Estimates, from a fitted model

The reference value for the ML-estimated Poisson's ratio σ of AuCu3AlTi3 is 0.27.